formula, space group, case, functional, remark, result
film of PbRh on HfO₂, -, -, ML-DFT (r2SCAN), a learned potential made the glass; this method failed a lab check, effective work function 4.27 eV
ML TiS₃ contacted by TaSe₂, -, -, ML-r2SCAN+rVV10 with HSE06 band edges, this method failed a lab check, n-type barrier height 0.79 eV
magnesium hafnium oxide glass (Hf/(Mg+Hf) = 0.25), -, -, ML-r2SCAN+rVV10, a learned potential made the glass, modulus of elasticity in tension 133 GPa
orthorhombic BaFeF₄ (010), Cmc2₁, from the bulk band edges, ML-r2SCAN+U, -, ionization potential 4.87 eV
orthorhombic CaCu₆Zn₆, Immm, -, ML-DFT (r2SCAN), -, estimated Eg 0.00 eV
cubic ZnSe(110)/tetragonal CdZnTe₂(100) [zincblende (110)] heterostructure, -, -, ML-r2SCAN+rVV10 with HSE06 band edges, -, barrier height for holes going from ZnSe to CdZnTe₂ -0.69 eV
monoclinic BaCuNpSe₃, P2₁/m, -, ML-r2SCAN+rVV10, -, mh 1.52 m_e
BaSr(HfO3)2, R-3m, "(0001) surface, from the bulk band edges", ML-hybrid DFT (HSE06), -, ionization potential 4.15 eV